Estimates from a network trained on simulations for possibly hypothetical materials

Calculations on a-(SrO)0.594(Al2O3)0.168(B2O3)0.123(SiO2)0.116 with ML-r²SCAN+rVV10 (remark: a learned potential made the glass) yield a mass per unit volume of 3.61 g cm⁻³.
Calculations on Ta4Ni2N (Fd-3m) with ML-r2SCAN (remark: without LO-TO splitting) yield a maximum zone-center phonon frequency (no LO-TO splitting) of 599 cm⁻¹.
Calculations on the (100) facet of PrSeTe2 (Cmcm, no. 63) with an ML model of the study of adsorption in HSE06+D4 (starting from r²SCAN+rVV10's structures) yield a ΔE_ads of O (HSE06-D4) of 1.37 eV.
Calculations on Ge3Ir4La4 (C2/c, no. 15) with ML-r2SCAN yield an E_f of -0.92 eV per atom.